Output of a DFT surrogate for real and hypothetical materials (not first-principles results)

At the ML-r2SCAN+rVV10 level, B₁₂H₁₀N₂Se₂ [No. 4] shows a distance to the next valence band of 0.00 eV.

At the ML-r2SCAN level, LaBiO2(HfN2) [P3m1] shows a distance to the next valence band of 0.63 eV.

According to ML-r2SCAN, Na₂CaSn₂O₆ [No. 20] has a distance to the next valence band of 0.00 eV.

At the ML-r2SCAN level, La₂TaBiAs₂O₁₂ [No. 155] shows a distance to the next valence band of 0.59 eV.

According to ML-r2SCAN+rVV10, CaSr₅Te₆ [No. 12] has a distance to the next valence band of 0.00 eV.

At the ML-r2SCAN+rVV10 level, CsInTe7As4 [P21/m] shows a distance to the next valence band of 0.03 eV.

At the ML-r2SCAN level, ordered Ba₀.₇₅Sr₂Ca₀.₂₅Y₂O₆ [No. 2] shows a distance to the next valence band of 0.00 eV.

At the ML-r2SCAN+rVV10 level, TiHPoI [No. 160] shows a distance to the next valence band of 0.16 eV.

At the ML-r2SCAN level, Ca₃SeO₆ [No. 14] shows a distance to the next valence band of 0.00 eV.

According to ML-r2SCAN+rVV10, ordered RbAgSe₀.₅S₀.₅ [No. 38] has a distance to the next valence band of 0.20 eV.

According to ML-r2SCAN+rVV10, MgCd2GeSe4 [Fddd] has a distance to the next valence band of 0.55 eV.

According to ML-r2SCAN+rVV10, Mn₂H₈N₂O₃ [No. 33] has a distance to the next valence band of 0.00 eV.

At the ML-r2SCAN level, Ti₄Co(PO₄)₆ [No. 148] shows a distance to the next valence band of 0.01 eV.

At the ML-r2SCAN level, Nd₂Zr₂Ta₆TiNiO₂₅ [No. 14] shows a distance to the next valence band of 0.00 eV.

At the ML-r2SCAN+rVV10 level, C₄H₁₁IO₂ [No. 14] shows a distance to the next valence band of 0.00 eV.

According to ML-r2SCAN, ordered RuSe₀.₅S₁.₅ [No. 4] has a distance to the next valence band of 0.01 eV.

At the ML-r2SCAN+rVV10 level, Ba₇Hf₄O₁₅ [No. 139] shows a distance to the next valence band of 0.00 eV.

According to ML-r2SCAN+rVV10, Ca₄SbAsTe [No. 63] has a distance to the next valence band of 0.07 eV.

At the ML-r2SCAN+rVV10 level, Ba₂Ca₂Bi₂S [No. 139] shows a distance to the next valence band of 0.00 eV.

At the ML-r2SCAN+rVV10 level, Na₆ZnBr₆Cl₂ [No. 225] shows a distance to the next valence band of 0.00 eV.

At the ML-r2SCAN level, Li₆NCl₂Br [No. 87] shows a distance to the next valence band of 0.00 eV.

At the ML-r2SCAN+rVV10 level, C₁₈H₁₆Br₂N₄ [No. 14] shows a distance to the next valence band of 0.00 eV.

According to ML-r2SCAN+rVV10, KrF₂ [No. 136] has a distance to the next valence band of 0.01 eV.

According to ML-r2SCAN+rVV10, SrCeBr₆ [No. 9] has a distance to the next valence band of 0.00 eV.